Estimates, from a fitted model

ML-estimated shear modulus [GPa]
ZnCo2S2O 37.4
SiH2Cd2O5 28.1
FeSeV 52
MnAl2 72
ZrCoSb0.72Sn0.28 81
Bi10S24Se3 17.9
K3SbTe3As2 9.2
Cu0.25Ag0.75 34.2